{"formula": "CdTe0.125S0.875/In0.25Al0.75As0.75Sb0.25 heterojunction on InAs(001)", "xc": "ML-HSE06 + spin-orbit coupling", "remark": "this method failed a lab check", "electron barrier from the first layer into the second [eV]": 0.73}
{"formula": "Ge0.5625Si0.4375/Mg0.9375Hg0.0625S heterojunction on Hg0.3125Mg0.6875S(001)", "xc": "ML-HSE06 + spin-orbit coupling", "remark": "this method failed a lab check", "electron barrier from the first layer into the second [eV]": 0.29}